Estimates for ideal, clean interfaces

compound  method  W_sep [J/m^2]
cubic Pb (100) covered by orthorhombic WP2 (010)  ML-predicted r²SCAN+rVV10  1